Y2Ir3AuSn4 in P-4m2 was studied in ML-r2SCAN, where its interband ε2 averaged over 800–2500 nm equals 35.3.
In4MgSn in C2/m was studied in ML-r2SCAN, where its interband ε2 averaged over 800–2500 nm equals 84.9.